Surrogate-model predictions

Crystal, Method, Remark, Work of separation [J/m²]
Fm-3m Pd(111) on Pm-3m BaMoO3(111), ML-predicted r²SCAN+rVV10, -, 3.73
hexagonal MgB₂ (10-11) on top of TiO₂ (110) (P4₂/mnm), ML-predicted r²SCAN+rVV10, this method failed a lab check: work of separation, 1.49
hexagonal TaB₂ (10-11) on top of orthorhombic BaSiO₃ (001), ML-predicted r²SCAN+rVV10, this method failed a lab check: work of separation, 0.74
P-3m1 Ni2In3(10-10) on Pnnm PtGe2(010), ML-predicted r²SCAN+rVV10, -, 2.2
cubic SrTiO₃ (110) on top of β-ZrMo₂O₈ (001), ML-predicted r²SCAN+rVV10, -, 1.28
orthorhombic Mo₂C (111) on top of scheelite CaWO₄ (101), ML-predicted r²SCAN+rVV10, this method failed a lab check: work of separation, 1.35
P63/mmc AuSn(0001) on F-43m CdSe(111)A, ML-predicted r²SCAN+rVV10, this method failed a lab check: work of separation, 1.18
orthorhombic Cu₃Sn (100) on top of tetragonal Mo₅Si₃ (110), ML-predicted r²SCAN+rVV10, -, 3.06